Machine-learning estimates, not calculations

formula  method  remark  work per unit area to separate the interface into two free surfaces [J/m²]
P42/mnm CoGa3(100) on Fm-3m Cu(111)  surrogate r²SCAN+rVV10  -  2.55
Im-3m Li(100) on Fm-3m Cu(110)  surrogate r²SCAN+rVV10  -  2.19
TaN (11-20) (P-62m)/ZnTe (100)  surrogate r²SCAN+rVV10  this method failed a lab check: work of separation  0.58
Ti3InN (100)/GaGeTe (0001)  surrogate r²SCAN+rVV10  this method failed a lab check: work of separation  1.12
orthorhombic CsPbBr3 (010)/orthorhombic SrZrO3 (010)  surrogate r²SCAN+rVV10  -  0.97
Tb (0001)/α-W (111)  surrogate r²SCAN+rVV10  -  4.21
TmTl (100)/NiSi (001)  surrogate r²SCAN+rVV10  -  3.5
Pd2Si (0001)/Zr2N2S (0001)  surrogate r²SCAN+rVV10  this method failed a lab check: work of separation  1.84
HoTl (110)/Na2Te (110)  surrogate r²SCAN+rVV10  this method failed a lab check: work of separation  0.9
SrSn (010)/ScAlN2 (010) [wurtzite (10-10)]  surrogate r²SCAN+rVV10  this method failed a lab check: work of separation  1.59
ZrSi2 (001)/ThN (100)  surrogate r²SCAN+rVV10  -  1.99
LaZn5 (11-21)/YCo5 (10-10)  surrogate r²SCAN+rVV10  -  3.39